Estimated by a model fitted to DFT

formula, method, remark, result
Pmn21 WTe2(001) on I4/mmm In(110), surrogate r2SCAN+rVV10, -, work of separation per unit area 0.46 J/m^2
TaN(11-20) (P-62m)/AuBr(001) (P42/ncm), surrogate r2SCAN+rVV10, this method failed a lab check: work of separation, work of separation per unit area 0.29 J/m^2
Nb(110)/BaO(110) interface, surrogate r2SCAN+rVV10, this method failed a lab check: a work of adhesion's change between two substrates, interface separation energy 1.71 J/m^2
P42/mmc PtS(101) on P212121 Ag2GeO3(001), surrogate r2SCAN+rVV10, -, work of separation per unit area 1.5 J/m^2
I4/mmm MoSi2(110) on R-3m Bi(01-15), surrogate r2SCAN+rVV10, -, work of separation per unit area 1.33 J/m^2
P-3m1 PtTe2(0001) on Pnma ZrGe(001), surrogate r2SCAN+rVV10, -, work of separation per unit area 1.3 J/m^2
P63/mmc WSe2(0001) on Ibam SiS2(010), surrogate r2SCAN+rVV10, -, work of separation per unit area 0.23 J/m^2
CdSe(10-10) (P63mc)/CuI(111)B (F-43m), surrogate r2SCAN+rVV10, -, work of separation per unit area 0.35 J/m^2
CrO2(101) (P42/mnm)/PtSn2(111) (Fm-3m), surrogate r2SCAN+rVV10, -, work of separation per unit area 1.22 J/m^2
Im-3m Nb(110) on P-3m1 PdTe2(0001), surrogate r2SCAN+rVV10, -, work of separation per unit area 2.5 J/m^2
RbTmS2(10-11) (R-3m)/Nd2O2Se(01-11) (P-3m1), surrogate r2SCAN+rVV10, -, work of separation per unit area 0.92 J/m^2
Al2O3(0001) (R-3c)/YSF(0001) (P63/mmc), surrogate r2SCAN+rVV10, -, work of separation per unit area 1.73 J/m^2